Properties predicted by machine learning:

Ba2CaB2S6(010) surface (C2/m), from the bulk band edges; ML-r2SCAN meta-GGA; IP: 5.29 eV
Ba2SrGd6O12 (Fdd2), (010) surface, from the bulk band edges; ML-HSE06 hybrid DFT; IP: 4.86 eV
MgCrAlO4 (Cmcm), (110) surface, from the bulk band edges; ML-r2SCAN meta-GGA; IP: 4.99 eV
C10H18N4O3(221) surface (Cmcm), from the bulk band edges; ML-r2SCAN+rVV10; IP: 5.56 eV
V9O10(010) surface (P-1), from the bulk band edges; ML-r2SCAN+U; IP: 2.86 eV
TlAgBeF4 (P21/m), (017) surface, from the bulk band edges; ML-r2SCAN meta-GGA; IP: 6.51 eV
Y7ScZn4Ge4O24 (P21/c), (001) surface, from the bulk band edges; ML-HSE06 hybrid DFT; IP: 6.55 eV
Al2VTe4 (P-3m1), (0001) surface, from the bulk band edges; ML-r2SCAN+rVV10; IP: 4.22 eV
DyCuOSe(100) surface (P4/nmm), from the bulk band edges; ML-HSE06 hybrid DFT (remark: 4f levels left out); IP: 4.58 eV
wurtzstannite copper zinc tin sulphide(110) surface, from the bulk band edges; ML-HSE06 hybrid DFT; IP: 5.55 eV
sodium gallium amide (NaGa(NH2)4) (P2_1/c), (110) face, from the bulk band edges; ML-HSE06 hybrid DFT; IP: 5.72 eV
Ba2Sr5Mg3Ge5(001) surface (Pnma), from the bulk band edges; ML-HSE06 hybrid DFT; IP: 2.24 eV